Estimated by a model fitted to DFT

ML-predicted r2SCAN+rVV10 gives Ca4P2O (001) grown on BaSi2O5 (100) a work of separation of 0.9 J/m^2. ML-predicted r2SCAN+rVV10 gives Rh(111) on NbO(110) (niobium monoxide structure) (remark: this method has passed no lab check, and failed one on pairs that react) a work of separation of 3.8 J/m^2. ML-predicted r2SCAN+rVV10 gives Fm-3m Mg2Ge(110) on I-42d CuInTe2(110) a work of separation of 1.4 J/m^2. ML-predicted r2SCAN+rVV10 predicts that TiC (100) grown on Bi (01-15) has a work of separation of 0.9 J/m^2. ML-predicted r2SCAN+rVV10 gives P63/mcm Zr5Ge3(10-10) on P63/mmc MoS2(0001) (remark: this method failed a lab check: work of separation) a work of separation of 1.9 J/m^2. ML-predicted r2SCAN+rVV10 predicts that P-3m1 MgBr2(0001) on Pna21 ZnGeN2(100) has a work of separation of 0.3 J/m^2. ML-predicted r2SCAN+rVV10 gives IrGe (001) grown on Sr3Ti2O7 (001) (remark: this method failed a lab check: work of separation) a work of separation of 1.1 J/m^2. ML-predicted r2SCAN+rVV10 predicts that LaPb3 (111) grown on Cu (100) has a work of separation of 2 J/m^2. ML-predicted r2SCAN+rVV10 gives Ag3AsSe3 (11-20) grown on c-BN (110) a work of separation of 0.4 J/m^2. ML-predicted r2SCAN+rVV10 gives Pb (111) in contact with BaO (001) (remark: this method failed a lab check: a work of adhesion's change between two substrates) a work of separation of 0.6 J/m^2. ML-predicted r2SCAN+rVV10 gives Li3NbO4 (100) grown on Pb2ZrTiO6 (110) [perovskite (100)] a work of separation of 1.8 J/m^2. ML-predicted r2SCAN+rVV10 gives C2/m Pt3Si(10-1) on P-62m TaN(10-10) a work of separation of 3.6 J/m^2.